Neural-network predictions (not first-principles results)

At the ML-HSE level, an O interstitial (O$_{i}$) in ScInO$_3$ [R-3] (remark: further charges may be stable) shows a transition level above valence band (+1/0) of 0.84 eV. At the ML-r²SCAN level, Ni$_3$Sn$_8$SeS$_{16}$ [R-3m] shows a bulk modulus of 52 GPa. At the ML-r²SCAN+D3 level, amorphous germanium-tellurium-selenium-sulfur (15 at.% Ge, 5 at.% Te, 45 at.% Se and 35 at.% S) (remark: a learned potential made the glass) shows a formation energy of -0.06 eV/atom. At the ML-r²SCAN level, HgZr$_2$NiS$_3$ [Imm2] shows a shear modulus of 35.2 GPa. According to ML-r²SCAN with hybrid band edges, a Ge channel with an amorphous Er$_{0.5}$Ti$_{0.5}$O$_{1.27}$N$_{0.32}$ dielectric (remark: a learned potential made the glass; this method failed a lab check; 4f levels left out) has an electron barrier of 1.56 eV. At the ML model of a dielectric-dependent hybrid + SOC level, KNb0.75Sb0.25O3/KTa0.5Nb0.5O3 on Sr0.5Pb0.5Hf0.5Sn0.5O3(001) (remark: this method failed a lab check) shows a hole barrier from the first layer into the second of -0.09 eV. According to ML-r²SCAN+rVV10, a cubic NaCl(100)/bcc Ta(110) stack (remark: this method failed a lab check) has a work of separation of 0.64 J/m². At the ML-r²SCAN+rVV10 level, As2S9N4 [P21/c] shows a shear modulus of 6.6 GPa. At the ML-r²SCAN level, AlPdPt$_2$ [P4/mmm] shows a plasma frequency of 5.23 eV. At the ML-r²SCAN+rVV10 level, a (11-23) slab of Y$_2$Ca$_3$Au [R-3m] shows a work function of 3.01 eV. According to ML-r²SCAN, potassium in palladium at 900 K has a free energy of segregation to grain boundaries of -0.90 eV. At the ML-r²SCAN level, a (130) slab of Ca$_3$CdO$_4$ [Cmmm] (from the bulk band edges) shows an ionization potential of 4.50 eV.